Approximate values: calculated results with some random noise added.

Question: For the carbon-hydrogen pair (C(N)–H(i)) in 2H-aluminium nitride (remark: C_N–H_i(+4) may not be converged), what is the metastable (+4/+3) charge transition level above the VBM in approximate r2SCAN meta-GGA? Answer: about 0.02 eV.
Q: What is the approximate PBE0 metastable (−3/−4) charge transition level above the VBM for the nitrogen-tantalum pair (N(O)–Ta(Hf)) in ordered Hf0.5Zr0.5O2 (Pc, No. 7, ordered alloy phase) (remark: some electrons of N_O–Ta_Hf(-4) may be the host's own)? A: about 5.64 eV.
The predicted metastable (+3/+2) charge transition level above the VBM for the silicon-vacancy pair (Si(Al)–V(O)) in theta-aluminum(III) oxide (remark: Si_Al–v_O(+3) has rearranged away from the named sites), using approximate HSE06 hybrid DFT, is 3.85 eV.
Question: For the magnesium-scandium pair (Mg(Hf)–Sc(Hf)) in ordered Hf0.5Zr0.5O2 (Pc, No. 7, ordered alloy phase), what is the metastable (−1/−2) charge transition level above the VBM in approximate HSE06 hybrid DFT? Answer: 2.0 eV.
The metastable (0/−1) charge transition level above the VBM obtained with approximate HSE06 hybrid DFT for O on C's site next to interstitial H in 4H-SiC (P63mc) is about 2.47 eV.
Method: approximate PBE0; property: metastable (+2/+1) charge transition level above the VBM; structure: the oxygen-oxygen pair (O(i)–O(i)) in InGaZnO4 (indium gallium zinc oxide) (P2/m, No. 10, ordered alloy phase); value: 1.05 eV.
Here the metastable (+2/+1) charge transition level above the VBM for the tantalum-hydrogen pair (Ta(Zr)–H(i)) in monoclinic zirconium(IV) oxide is given by approximate r2SCAN meta-GGA as about 3.9 eV.
We consider the sulfur-vacancy pair (S(O)–V(O)) in β-gallium sesquioxide, for which the approximate HSE06 hybrid DFT metastable (+1/0) charge transition level above the VBM is about 2.28 eV.
Method: approximate HSE06 hybrid DFT; property: metastable (+4/+3) charge transition level above the VBM; structure: the carbon-nitrogen pair (C(O)–N(O)) in alpha-aluminum(III) oxide (R-3c, No. 167) (remark: the host may rearrange around C_O–N_O(+3)); value: 0.6 eV.
Property: metastable (−1/−2) charge transition level above the VBM; system: the nitrogen-zirconium pair (N(O)–Zr(Sc)) in C-type scandium sesquioxide; approximate r2SCAN meta-GGA value: about 4.25 eV.
Estimated metastable (0/−1) charge transition level above the VBM for interstitial H next to interstitial O in β-Ga2O3 (C2/m) (remark: the host may rearrange around H_i–O_i(0)) (approximate HSE06 hybrid DFT): 2.03 eV.
We report the approximate HSE06 hybrid DFT metastable (0/−1) charge transition level above the VBM for the beryllium-cadmium pair (Be(In)–Cd(In)) in zinc blende indium monophosphide (F-43m, No. 216) (remark: the host may rearrange around Be_In–Cd_In(0)) as 1.06 eV.
With the approximate r2SCAN meta-GGA functional, the metastable (+1/0) charge transition level above the VBM for B on C's site next to F on C's site in 4H-SiC (P63mc) works out to 0.4 eV.
Approximate r2SCAN meta-GGA puts the metastable (+2/+1) charge transition level above the VBM for the yttrium-hydrogen pair (Y(Ca)–H(i)) in CaF2 (calcium difluoride) (Fm-3m, No. 225) (remark: Y_Ca–H_i(+2) is lower with its parts further apart) at 4.42 eV.
[approximate HSE06 hybrid DFT] The metastable (+1/0) charge transition level above the VBM for Be on Al's site next to a vacancy of As in zinc-blende AlAs (F-43m) is about 0.35 eV.
With the approximate r2SCAN meta-GGA functional, the metastable (−1/−2) charge transition level above the VBM for the zirconium-vacancy pair (Zr(La)–V(La)) in A-type lanthanum sesquioxide works out to 0.66 eV.
Question: For the carbon-nitrogen pair (C(O)–N(O)) in monoclinic zirconium(IV) oxide (remark: a level of C_O–N_O may be missing), what is the metastable (+5/+4) charge transition level above the VBM in approximate HSE06 hybrid DFT? Answer: 3.69 eV.
For the aluminum-nitrogen pair (Al(La)–N(O)) in A-type lanthanum sesquioxide, the metastable (+1/0) charge transition level above the VBM at the approximate r2SCAN meta-GGA level of theory is about 1.1 eV.
